Estimated by a model fitted to DFT

Task: estimate the ML-r2SCAN+rVV10 result for a Fe (110)/body-centered cubic W (110) stack.
Answer: ideal work of separation 5.38 J/m^2

Task: estimate the ML-r2SCAN+rVV10 result for a K3P (10-10)/Ba3P2O8 (0001) stack.
Answer: ideal work of separation 0.79 J/m^2

Q: What does ML-r2SCAN+rVV10 give for an Ir (111)/ErMg (110) stack?
A: The ideal work of separation is 4.43 J/m^2.

Q: What does ML-r2SCAN+rVV10 give for a TaSi2 (10-11)/Hf3Te2 (001) stack?
A: The ideal work of separation is 0.7 J/m^2.

Q: What does ML-r2SCAN+rVV10 give for an YbPd (111)/Ag (100) stack?
A: The ideal work of separation is 2.43 J/m^2.

Task: estimate the ML-r2SCAN+rVV10 result for a Li2PdO2 (011)/RbTmO2 (0001) stack.
Answer: ideal work of separation 0.39 J/m^2

Task: estimate the ML-r2SCAN+rVV10 result for a Nb5Te4 (100)/InGaSb2 (100) [zincblende (110)] stack (remark: this method failed a lab check: work of separation).
Answer: ideal work of separation 0.27 J/m^2

Q: What does ML-r2SCAN+rVV10 give for a CdO (100)/HgCdTe2 (100) [zincblende (110)] stack?
A: The ideal work of separation is 0.53 J/m^2.

Q: What does ML-r2SCAN+rVV10 give for a Ti2N (110)/Ta2C (10-10) stack?
A: The ideal work of separation is 5.16 J/m^2.

Task: estimate the ML-r2SCAN+rVV10 result for the In (101)–orthorhombic perovskite-structured NaTaO3 (120) interface (remark: this method failed a lab check: a work of adhesion's change between two substrates).
Answer: ideal work of separation 0.45 J/m^2

Task: estimate the ML-r2SCAN+rVV10 result for an InBi (001)/FeNi3 (110) stack.
Answer: ideal work of separation 1.91 J/m^2

Task: estimate the ML-r2SCAN+rVV10 result for Cmcm Nb2B3(010) on P41212 Ti5Si4(100).
Answer: ideal work of separation 3.98 J/m^2

Task: estimate the ML-r2SCAN+rVV10 result for an In (110)/NbAs (103) stack.
Answer: ideal work of separation 1.37 J/m^2

Task: estimate the ML-r2SCAN+rVV10 result for an InAs (100)/AgCl (100) stack.
Answer: ideal work of separation 0.8 J/m^2

Task: estimate the ML-r2SCAN+rVV10 result for Pm-3m LaPd3(100) on Im-3m Ta(110).
Answer: ideal work of separation 4.66 J/m^2

Q: What does ML-r2SCAN+rVV10 give for a LaRu2 (111)/TaB2 (0001) stack?
A: The ideal work of separation is 4.29 J/m^2.

Task: estimate the ML-r2SCAN+rVV10 result for a BaNbO3 (100)/Au (111) stack.
Answer: ideal work of separation 1.8 J/m^2

Q: What does ML-r2SCAN+rVV10 give for P4mm BaTiO3(100) on Pnma PbCl2(100)?
A: The ideal work of separation is 0.43 J/m^2.

Task: estimate the ML-r2SCAN+rVV10 result for a Tl (10-11)/Pt2Ge3 (100) stack.
Answer: ideal work of separation 1.79 J/m^2

Task: estimate the ML-r2SCAN+rVV10 result for a SiC (110) (F-43m)/KMgF3 (110) stack.
Answer: ideal work of separation 1.67 J/m^2

Task: estimate the ML-r2SCAN+rVV10 result for a TiN (100)/Ti (10-11) stack.
Answer: ideal work of separation 3.51 J/m^2

Task: estimate the ML-r2SCAN+rVV10 result for a β-Co (111)/TiH2 (101) stack.
Answer: ideal work of separation 3.46 J/m^2

Task: estimate the ML-r2SCAN+rVV10 result for I-42d AgGaS2(101) on Fm-3m CdF2(111).
Answer: ideal work of separation 0.68 J/m^2

Q: What does ML-r2SCAN+rVV10 give for a tetragonal MoO2 (101)/PdF4 (100) stack (remark: this method failed a lab check: work of separation)?
A: The ideal work of separation is 3.52 J/m^2.